Estimated by a model fitted to DFT

According to ML-estimated HSE06, the C_O-Hf_Y complex in cubic Y2O3 (space group Ia-3) has a charge-neutral pair binding energy of 2.81 eV. At the ML-r2SCAN level, the 0 state of mobile interstitial W in ZrO2 (monoclinic) shows a diffusion barrier of 2.76 eV. At the estimated HSE06 level, the first-neighbour pair formed by substitutional B on the Ga site and Re on the In sublattice in crystalline InGaZnO4, with Ga and Zn ordered in rows (remark: shallow levels aren't counted) shows a location of ε(+4/+3) above the valence band edge of 1.19 eV. According to ML-HSE06, beryllium substituting for oxygen next to sulfur in place of one oxygen atom in wurtzite BeO (space group P63mc) has a defect-pair binding energy for Be_O(+2) + S_O(0) → Be_O–S_O(+2) of 1.3 eV. At the surrogate HSE level, a vanadium interstitial defect complexed with a lithium interstitial defect in α-gallium(III) nitride shows an E_bind (energy cost of separating the pair) for (Li_i-vanadium_i)²⁺ formed from Li_i¹⁺ + vanadium_i¹⁺ of -0.1 eV. At the estimated HSE06 level, a nearest-neighbor pair of Ni at a Ga site and substitutional Nb on the Ga sublattice in zinc-blende GaP shows an energy gain upon Nb_Ga(+2) + Ni_Ga(-1) → Nb_Ga–Ni_Ga(+1) of 0.6 eV. At the surrogate HSE06 level, F at an interstitial site in the first coordination shell of Cu on the Zn sublattice in wurtzite ZnO shows a binding energy at E_F = the valence band's top of 0.19 eV. At the estimated HSE06 level, Al occupying one In site as a nearest neighbour of I occupying one O site in bixbyite In2O3 shows an association energy for Al_In(0) + I_O(+1) → Al_In–I_O(+1) of 0.62 eV. At the ML-HSE06 level, Cl at an O site paired with a Si atom occupying a La site in rhombohedral LaAlO3 shows a complex binding energy, Cl_O(+1) + Si_La(-1) → Cl_O–Si_La(0) of 0.97 eV. At the estimated HSE06 level, the Ga monovacancy in the first coordination shell of the K-on-Ga substitution in beta-Ga2O3 (remark: shallow levels aren't counted) shows a E(+1/0) − E_VBM of 1.52 eV. At the ML-estimated HSE06 level, Ca on Si's site next to interstitial Na in α-quartz SiO2 shows a binding energy (positive if they attract) (Ca_Si(0) + Na_i(+1) → Ca_Si–Na_i(+1)) of 1.09 eV. At the surrogate HSE06 level, a Te_Ge substitution next to substitutional Te on the Ge sublattice in diamond-cubic Ge (space group Fd-3m) shows a fixed-charge binding energy (q = +2) of -0.13 eV.